Estimated by a model fitted to DFT

Crystal  Symmetry  Case  Method  Remark  Result
hafnon (HfSiO4)  -  complex formed by a Si-on-O antisite defect and a C substitutional on Si  ML-HSE06  -  Eb for n-type limit, EF = Ec (positive if bound) 0.97 eV
monoclinic ZrO2  P21/c  complex formed by an interstitial Cr atom and an Y substitutional on Zr  ML-HSE06  shallow levels aren't counted  transition level ε(3+/2+) measured from the VBM 0.2 eV